Estimated by a model fitted to DFT

ML-estimated r2SCAN+rVV10 run on film of I4/mcm Hf2Si(001) on F-43m GaN(110) (remark: this method failed a lab check: work of separation) finished: ideal work of separation (W_sep) = 3.49 J/m²
ML-estimated r2SCAN+rVV10 run on CuPd(110)–Sc2O3(110) (bixbyite structure) interface (remark: this method failed a lab check: a work of adhesion's change between two substrates) finished: separation work = 1.21 J/m²
ML-estimated r2SCAN+rVV10 run on film of R-3c Ni3C(10-14) on Pm-3n Mo3Ge(100) finished: ideal work of separation (W_sep) = 4.81 J/m²
ML-estimated r2SCAN+rVV10 run on R-3m CaCN2(11-20) on I41/a CaMoO4(101) finished: ideal work of separation (W_sep) = 0.81 J/m²